CaSi<sub>2</sub>NbO<sub>7</sub> (space group C2, #5) by ML-r²SCAN (remark: without LO-TO splitting) => top zone-centre optical mode 1041 cm⁻¹
Rb2Se (space group Fm-3m) by ML-r²SCAN+rVV10 (remark: without LO-TO splitting) => top zone-centre optical mode 111 cm⁻¹
La<sub>2</sub>Y<sub>2</sub>O (space group P4/mmm, #123) by ML-PBEsol+U (remark: without LO-TO splitting) => top zone-centre optical mode 316 cm⁻¹
NbIr<sub>3</sub> (space group P6<sub>3</sub>/mmc, #194) by ML-r²SCAN (remark: without LO-TO splitting) => top zone-centre optical mode 209 cm⁻¹
Ra4OBr6 (space group P63mc) by ML-r²SCAN+rVV10 (remark: without LO-TO splitting) => top zone-centre optical mode 297 cm⁻¹
Ba<sub>2</sub>GaRuO<sub>6</sub> (space group P2<sub>1</sub>/c, #14) by ML-r²SCAN (remark: without LO-TO splitting) => top zone-centre optical mode 753 cm⁻¹
Rb<sub>2</sub>AgYCl<sub>6</sub> (space group Fm-3m, #225) by ML-r²SCAN+rVV10 (remark: without LO-TO splitting) => top zone-centre optical mode 316 cm⁻¹
Fe<sub>2</sub>Ni<sub>3</sub>Ge (space group P-3m1, #164) by ML-r²SCAN (remark: without LO-TO splitting) => top zone-centre optical mode 281 cm⁻¹
BeGeAs2 (space group Pna21) by ML-r²SCAN (remark: without LO-TO splitting) => top zone-centre optical mode 543 cm⁻¹
K6W2O9 (space group Fm-3m) by ML-HSE06 (remark: without LO-TO splitting) => top zone-centre optical mode 914 cm⁻¹
LaGaTe<sub>3</sub> (space group Pmn2<sub>1</sub>, #31) by ML-r²SCAN+rVV10 (remark: without LO-TO splitting) => top zone-centre optical mode 224 cm⁻¹
Ni<sub>7</sub>PtSi<sub>8</sub> (space group P-1, #2) by ML-r²SCAN (remark: without LO-TO splitting) => top zone-centre optical mode 423 cm⁻¹
LaGd<sub>2</sub>RhO<sub>6</sub> (space group P-1, #2) by ML-r²SCAN+U (remark: without LO-TO splitting) => top zone-centre optical mode 632 cm⁻¹
UY$_3$La$_6$Cl$_3$O$_{14}$ (space group Cmm2, #35) by ML-r²SCAN (remark: without LO-TO splitting) => top zone-centre optical mode 585 cm⁻¹
beta-Mn-type Pd<sub>3</sub>Ag<sub>2</sub>S by ML-r²SCAN+rVV10 (remark: without LO-TO splitting) => top zone-centre optical mode 378 cm⁻¹
Na<sub>4</sub>Sc<sub>3</sub>AsS<sub>8</sub> (space group R-3m, #166) by ML-r²SCAN+rVV10 (remark: without LO-TO splitting) => top zone-centre optical mode 339 cm⁻¹
BaAg<sub>4</sub> (space group I4/mmm, #139) by ML-r²SCAN (remark: without LO-TO splitting) => top zone-centre optical mode 150 cm⁻¹
Ag2MgGeO4 (space group I-4) by ML-r²SCAN (remark: without LO-TO splitting) => top zone-centre optical mode 764 cm⁻¹
DyNbS<sub>4</sub> (space group I4<sub>1</sub>/a, #88) by ML-PBE0 (remark: without LO-TO splitting) => top zone-centre optical mode 437 cm⁻¹
Pt<sub>2</sub>TiSn (space group Fm-3m, #225) by ML-r²SCAN (remark: without LO-TO splitting) => top zone-centre optical mode 184 cm⁻¹
Na4Ag2AsP (space group Amm2) by ML-r²SCAN (remark: without LO-TO splitting) => top zone-centre optical mode 288 cm⁻¹
W<sub>2</sub>GeC (space group P6<sub>3</sub>/mmc, #194) by ML-r²SCAN (remark: without LO-TO splitting) => top zone-centre optical mode 671 cm⁻¹
Zr<sub>4</sub>Si<sub>5</sub>O<sub>18</sub> (space group C2/c, #15) by ML-r²SCAN (remark: without LO-TO splitting) => top zone-centre optical mode 1110 cm⁻¹
Sc<sub>3</sub>Al<sub>5</sub>ZnTe<sub>7</sub>As<sub>4</sub> (space group R3m, #160) by ML-r²SCAN (remark: without LO-TO splitting) => top zone-centre optical mode 378 cm⁻¹
In<sub>6</sub>TeO<sub>12</sub> (space group R-3, #148) by ML-r²SCAN (remark: without LO-TO splitting) => top zone-centre optical mode 742 cm⁻¹
ordered ZnSe<sub>0.5</sub>S<sub>0.5</sub> (space group P-4m2, #115) by ML-r²SCAN (remark: without LO-TO splitting) => top zone-centre optical mode 293 cm⁻¹
SnMnO2 (space group P2/c) by ML-r²SCAN+U+rVV10 (remark: without LO-TO splitting) => top zone-centre optical mode 525 cm⁻¹
ZrAgBi (space group F-43m, #216) by ML-r²SCAN (remark: without LO-TO splitting) => top zone-centre optical mode 162 cm⁻¹
NbWMn2 (space group Fm-3m) by ML-r²SCAN (remark: without LO-TO splitting) => top zone-centre optical mode 268 cm⁻¹
ordered NaIn<sub>0.5</sub>Al<sub>0.5</sub>Se<sub>2</sub> (space group I-42m, #121) by ML-r²SCAN (remark: without LO-TO splitting) => top zone-centre optical mode 363 cm⁻¹
Rb<sub>2</sub>TiO<sub>3</sub> (space group R-3m, #166) by ML-PBEsol+U (remark: without LO-TO splitting) => top zone-centre optical mode 818 cm⁻¹
BaIn<sub>2</sub>Se<sub>2</sub>Te<sub>2</sub> (space group Cccm, #66) by ML-r²SCAN+rVV10 (remark: without LO-TO splitting) => top zone-centre optical mode 225 cm⁻¹